Estimates, from a fitted model

Columns: ML-estimated heat of formation [eV/atom]; ML-estimated Debye temperature θ_D [K]
NbBi3S3Cl8: -1.0, 169
Rb2ZnSnSe4: -1.0, 167
CaH2OF2: -2.6, 421
SbHg3: 0.00, 89.8
Nb2C: -0.60, 494
MgO13Se6: -1.1, 304
Li2Zn3F8: -2.8, 418
I2Cu: -0.23, 134
ScI3: -1.4, 134
Ta4C3: -0.72, 483
LiNi: -0.05, 395
Cs3EuCl6: -2.4, 131
Mn3Mo (Pm-3m): -0.04, 415
SbSF (Pnma): -1.2, 212
Li4K3Sn2H3F18: -2.7, 317
CaP (Pbca): -1.2, 405